| formula | symmetry | case | theory | remark | result |
|---|---|---|---|---|---|
| Y2O2(O2) | P21/c, no. 14 | neutral O-site vacancy, O-rich | ML-r²SCAN | - | formation energy 1.3 eV |
| NaSr2C6S2 | P3m1, no. 156 | - | ML-r²SCAN | - | phonon-limited resistivity at 300 K 16 μΩ cm |
| Fe (110)/YPO4 (100) | - | - | ML-r2SCAN+rVV10 | this method failed a lab check | work of separation 1.0 J/m² |
| Ca2Au2Ge | C2/c | Au migration by the interstitial mechanism, path: the easiest | ML-r2SCAN on a learned potential's paths | - | migration barrier 0.4 eV |
| orthorhombic AuSn4 (010)/defect chalcopyrite ZnIn2Te4 (100) Schottky contact | - | - | ML-r2SCAN+rVV10 with HSE06 band edges | this method failed a lab check | electron barrier 0.7 eV |
| H-terminated diamond (100) contacted by Ir | - | - | ML-r2SCAN with HSE06 band edges | this method failed a lab check | electron barrier 4.9 eV |
| Sc3AlP4 (scandium aluminum phosphide) | Pnma, no. 62 | - | ML-r2SCAN+rVV10 | - | formation energy -1.3 eV per atom |
| NiV2Se4Te2 | C2/m, no. 12 | - | ML-r2SCAN+rVV10 | - | predicted band gap 0.0 eV |
| intermetallic Ti3W13 | Amm2, no. 38 | - | ML-r²SCAN | - | shear modulus 120 GPa |
| amorphous S57Se39Sb4 | - | - | ML-r2SCAN with HSE06's shift | a learned potential made the glass; this method failed a lab check | predicted Tauc gap 1.8 eV |
| TiV2Co3Cu3O13 | P1 | (301) surface | ML-r²SCAN | - | ionization energy 5.7 eV |
| junction between Si0.09375Ge0.90625 and AlAs0.0625P0.9375 on In0.5625Al0.4375P(001) | - | - | ML-HSE06+SOC | this method failed a lab check | hole barrier from the first layer into the second 1.4 eV |
| C12H12Br2GaN | P21, no. 4 | - | ML-r2SCAN+rVV10 | - | electron effective mass 6 electron masses |
| Mg2ZnO3 (magnesium zinc oxide) | Imm2, no. 44 | - | ML-r2SCAN+rVV10 | - | predicted band gap 2.9 eV |
| Tb2Mg3Se2S4 | I422, no. 97 | antisite Tb on the Mg sublattice | ML-HSE | further charges may be stable; 4f levels left out | transition level above valence band (+1/0) 2.6 eV |
| amorphous Si73Ca27 oxynitride with 36% N | - | - | ML-r2SCAN+rVV10 | a learned potential made the glass | density 2.8 g/cm³ |